Estimated by a model fitted to DFT

compound	method	remark	work of separation [J/m²]
P4/nmm SnO(001) on I41/a BaMoO4(112)	ML-estimated r2SCAN+rVV10	-	0.4
SrPd₂(111)/Ti₄O₅(001) interface	ML-estimated r2SCAN+rVV10	-	1.52
potassium tantalate (110)/strontium orthotitanate (001) interface	ML-estimated r2SCAN+rVV10	-	0.74
Ir₂Si(001)/Co₂MnSi(111) interface	ML-estimated r2SCAN+rVV10	-	4.32
fcc cobalt(110)/CuAl(101̄) interface	ML-estimated r2SCAN+rVV10	-	3.81
trinickel boride (010)/nickel(100) interface	ML-estimated r2SCAN+rVV10	-	4.42
Cmcm CaTi2O4(010) on Pna21 ZnCl2(110)	ML-estimated r2SCAN+rVV10	this method failed a lab check: work of separation	1.39
Pt₃Sn(111)/β-gallia-type alumina(100) interface	ML-estimated r2SCAN+rVV10	this method failed a lab check: a work of adhesion's change between two substrates	0.6
ScPt₃(100)/LaRu₂(111) interface	ML-estimated r2SCAN+rVV10	-	3.45
monoclinic gallium oxide (100)/lanthanum phosphide (100) interface	ML-estimated r2SCAN+rVV10	-	0.69
sodium selenide (110)/copper tantalum sulfide (110) interface	ML-estimated r2SCAN+rVV10	-	0.67
cobalt(0001)/pentatitanium trisilicide (101̄0) interface	ML-estimated r2SCAN+rVV10	this method has passed no lab check, and failed one on pairs that react	4.4
I4/mmm Rb2CaH4(001) on P-4m2 InGaSb2(100) [zincblende (110)]	ML-estimated r2SCAN+rVV10	-	0.25
titanium aluminide (101)/ceria(110) interface	ML-estimated r2SCAN+rVV10	this method failed a lab check: a work of adhesion's change between two substrates	2.28
palladium(111)/magnesium tungstate (010) interface	ML-estimated r2SCAN+rVV10	this method failed a lab check: a work of adhesion's change between two substrates	0.89
I4/mcm Ir3Si(101) on Pna21 MgSiN2(010)	ML-estimated r2SCAN+rVV10	this method failed a lab check: work of separation	2.71